Within ML-r2SCAN, Na$_2$BaTi$_2$O$_6$ (R-3m) is found to have a r2SCAN band gap without spin-orbit coupling of 3.5 eV.

SrCuTeI (P4/nmm) was studied in ML-r2SCAN, where its r2SCAN band gap without spin-orbit coupling equals 1.5 eV.

Within ML-r2SCAN, sodium tetrathiophosphate (I-43m) is found to have a r2SCAN band gap without spin-orbit coupling of 2.6 eV.

Ga$_3$LiAs$_2$Te$_2$ (P-4m2) was studied in ML-r2SCAN, where its r2SCAN band gap without spin-orbit coupling equals 0.9 eV.

Within ML-r2SCAN, Pr$_2$SeS$_2$ (I4$_1$md) (remark: 4f levels left out) is found to have a r2SCAN band gap without spin-orbit coupling of 1.6 eV.

Within ML-r2SCAN, GaLu$_5$S$_9$ (P-1) is found to have a r2SCAN band gap without spin-orbit coupling of 2.2 eV.

Mg$_3$Lu$_2$Ba$_{10}$O$_{19}$ (P2$_1$/m) was studied in ML-r2SCAN, where its r2SCAN band gap without spin-orbit coupling equals 1.9 eV.

RuCs$_4$O$_4$ (C2/m) was studied in ML-r2SCAN, where its r2SCAN band gap without spin-orbit coupling equals 0.9 eV.

Within ML-r2SCAN, Sc$_2$MgBa$_2$O$_6$ (I4/mmm) is found to have a r2SCAN band gap without spin-orbit coupling of 3.0 eV.

Within ML-r2SCAN, Na4CaO3 (Pbca) is found to have a r2SCAN band gap without spin-orbit coupling of 2.7 eV.

KSrSn4Cl11 (P2/c) was studied in ML-r2SCAN, where its r2SCAN band gap without spin-orbit coupling equals 3.4 eV.

Within ML-r2SCAN, Mo$_2$TiN$_4$ (Pbcn) is found to have a r2SCAN band gap without spin-orbit coupling of 0.2 eV.